Estimates from a network trained on simulations for materials that may not exist (not simulated directly):

formula & space group & system & method & result \\
\hline
Rh$_2$PdMg$_8$(010) surface & #71 & - & ML-r²SCAN & work function 3.68 eV \\
K$_2$Cu$_3$Se$_4$O$_{12}$(010) surface & #2 & from the bulk band edges & ML-HSE06 & ionization potential 6.75 eV \\
C16H14N2O4 & P-1 & (010) surface, from the bulk band edges & ML-HSE06 & ionization potential 5.78 eV \\
MoIn3Ga8Sb12 & P1 & (1-11) surface & ML-r²SCAN & surface energy 0.55 J/m² \\